These calculated values have been blurred a little, so none is exact

[approximate DFT-HSE06] monoclinic HfO2, Ta–In complex (Ta_Hf–In_Hf): (−/2−) double acceptor level above the valence band = 5.36 eV
[approximate DFT-HSE06] diamond (C), Sn-vacancy complex (Vac_C–Sn_C): (+/0) donor level above the valence band = 0.25 eV
[approximate DFT-HSE06] zinc-blende GaAs in F-43m, O on As's site (remark: the host may rearrange around O_As(-1)): (+/−) transition level above the valence band = 0.6 eV
[approximate DFT-HSE06] alpha-Al2O3, vacancy–Mg complex (Vac_O–Mg_Al) (remark: at or just beyond a band edge in HSE06): (−/3−) transition level above the valence band = 8.77 eV
[approximate DFT-HSE06] β-SiC, vacancy–B complex (Vac_Si–B_Si) (remark: B_Si–v_Si can rearrange into a lower defect): (−/2−) double acceptor level above the valence band = 1.98 eV
[approximate DFT-HSE06] beta-Ga2O3 in C2/m, C on O's site next to N on O's site (remark: C_O–N_O(+4) may not be converged; the host may rearrange around C_O–N_O(+4)): (4+/3+) transition level above the valence band = 1.05 eV
[approximate DFT-HSE06] HfZrO4 in Pc, La on Hf's site next to Sc on Hf's site, an ordered alloy (remark: the host may rearrange around La_Hf–Sc_Hf(+2); the host may rearrange around La_Hf–Sc_Hf(+1)): (2+/+) double donor level above the valence band = 0.42 eV
[approximate DFT-HSE06] rutile SnO2 in P42/mnm, N on O's site: (0/−) acceptor level above the valence band = 2.88 eV